{"formula": "Bi4Se3(0001) contact to AlF3(0001)", "xc": "ML-r²SCAN+rVV10 with HSE06 band edges", "remark": "this method failed a lab check", "electron barrier height [eV]": 1.49}
{"formula": "Bi1 C1 Ga1 O5", "sg": "C2/c, monoclinic", "xc": "ML-r²SCAN+rVV10", "electron band mass [m₀]": 1.24}
{"formula": "C10H4N2S2", "sg": "P-1, triclinic", "xc": "ML-r²SCAN+rVV10", "hole effective mass mp* [m₀]": 3.3}
{"formula": "As6Ga16Si24Te54 glass", "xc": "ML-r²SCAN+rVV10", "remark": "a learned potential made the glass", "ΔEf [eV per atom]": -0.07}
{"formula": "AlB4P4N", "sg": "R3m", "xc": "ML-r²SCAN", "predicted energy band gap [eV]": 1.26}
{"formula": "RhW/amorphous HfSiO4 gate stack", "xc": "ML-r²SCAN", "remark": "a learned potential made the glass", "ideal work of separation with unrelaxed surfaces [J/m²]": 1.23}
{"formula": "Cr1 Ir14 Si1", "sg": "P4/mmm, tetragonal", "xc": "ML-r²SCAN", "predicted energy band gap [eV]": 0.00}
{"formula": "SrZn2O3", "sg": "Immm", "case": "Cl on O's site", "xc": "ML-HSE", "remark": "further charges may be stable", "transition level ε(+/0) measured from the VBM [eV]": 3.01}
{"formula": "Al1 Hf2 N3", "sg": "P-3m1, trigonal", "xc": "ML-r²SCAN", "enthalpy of formation [eV per atom]": -1.57}
{"formula": "Ga1 Sb1 Se4 Tl2", "sg": "R-3m, rhombohedral", "case": "(0001) surface plane", "xc": "ML-r²SCAN", "surface energy σ [J/m²]": 0.13}
{"formula": "YVO4", "sg": "P-4", "case": "Y migration by the interstitial mechanism, charge: 2, path: the easiest", "xc": "ML-HSE06 on a learned potential's paths", "migration barrier [eV]": 1.38}
{"formula": "double-layer WCl4I", "xc": "ML-r²SCAN+rVV10", "remark": "this method failed a lab check", "work of adhesion (Wad) [J/m²]": 0.208}
{"formula": "Ir1 Pd1 Si2 Sr2", "sg": "P-4m2, tetragonal", "xc": "ML-r²SCAN", "predicted energy band gap [eV]": 0.00}
{"formula": "amorphous Ti0.9La0.1O1.95 on SiGe3", "xc": "ML-r²SCAN with hybrid band edges", "remark": "a learned potential made the glass; this method failed a lab check", "conduction band offset of Ti0.9La0.1O1.95 with respect to SiGe3 [eV]": 0.87}
{"formula": "Cu11 Mg4 O15", "sg": "Pm, monoclinic", "xc": "ML-HSE", "electronic dielectric constant": 4.71}
{"formula": "YScAl2O6", "sg": "Pnma", "case": "(010) surface, from the bulk band edges", "xc": "ML-HSE", "ionization potential [eV]": 7.17}